Approximate values: calculated results with some random noise added.

The approximate DFT-HSE06 prediction for the site energy w.r.t. the main interface site (substitutional, bulk-like Ge) of substitutional C on Ge or Si sites at the Ge/Si(001) interface (1.69×10¹⁴ per cm²) is 0.42 eV.
In the case of B incorporated on Ge or Si sites at the boundary between the Si0.5Ge0.5 layer and the underlying Si(110) (0.6×10¹⁴ per cm²) (remark: the alloy is an ordered stand-in), the energy change on moving the impurity from bulk silicon to the interface from approximate DFT-r2SCAN is about -0.20 eV.
The Eb for EF at the VBM (positive = bound) for the (Ge_Si–N_Si) defect complex in Si, according to approximate DFT-HSE06, is 0.1 eV.
Within the approximate DFT-r2SCAN approximation, the solute partitioning energy from silicon into Si0.75Ge0.25 for Se incorporated on Ge or Si sites at the boundary between the Si0.75Ge0.25 layer and the underlying Si(110) (1.19×10¹⁴ per cm²) (remark: the alloy is an ordered stand-in) takes the value -0.10 eV.
The predicted migration barrier in all three dimensions for tin-vacancy-assisted migration of tin-site indium in rutile SnO2 (q=-5) (remark: r2SCAN's barrier changed by -0.46 eV from the smaller supercell to the larger, so it may not be converged in the cell's size; The guest and the vacancy have formal charges of one sign, so they may repel, and be kept together only by the definition), using approximate DFT-HSE06, is about 2.22 eV.
The approximate DFT-r2SCAN result for the lowest energy found relative to the nearest-neighbour configuration for defects 4.83 Å apart in charge state -1 of the (C_O–F_O) defect complex in ferroelectric orthorhombic HfO2 is about 0.38 eV.
Approximate DFT-HSE06 puts the energy of segregation to the interface from within In0.5Ga0.5As for S in place of As at the interface of In0.5Al0.5As on In0.5Ga0.5As(001) (1.44×10¹⁴ per cm²) at 0.00 eV.
Modelling Ia-3 Sc2O3(100) on P42/mnm Bi2MgO6(100) with approximate r2SCAN+rVV10 with HSE06 band edges, one finds that the conduction band offset Ec(Sc2O3) − Ec(Bi2MgO6) is about 5.21 eV.
Using approximate DFT-r2SCAN, we find that the E(1−/2−) - E_VBM for the (Cl_O–Zr_Al) defect complex in α-Al2O3 (remark: Cl_O–Zr_Al(-1) has rearranged away from the named sites; the host may rearrange around Cl_O–Zr_Al(-1); Cl_O–Zr_Al(-2) has rearranged away from the named sites; the host may rearrange around Cl_O–Zr_Al(-2)) is about 7.0 eV.
The entry for Cl on O's site next to N on O's site in monoclinic ZrO2 (P21/c) records the approximate DFT-HSE06 Eb for Cl_O⁰ + N_O¹⁻ → (Cl_O–N_O)¹⁻ (positive = bound) as about 0.8 eV.
In approximate DFT-r2SCAN, the ΔG_seg at grain boundaries associated with Hf-doped Au at 850 K is -0.43 eV.
The predicted work of separation for Sn(100) on a C-terminated tungsten carbide-structured MoC(0001) substrate, using approximate r2SCAN+rVV10, is 2.97 J/m².
